Machine-learning estimates, not calculations

compound	case	theory	result
Al2O3	I_O bound to a nearest-neighbour O vacancy [+3], corundum	ML-r2SCAN	rate-limiting migration barrier 2.97 eV
ZB InP	vacancy left by a missing P atom and Li at an interstitial site on neighbouring sites	ML-estimated HSE06	binding energy (positive if they attract) (Fermi level at mid-gap) 0.06 eV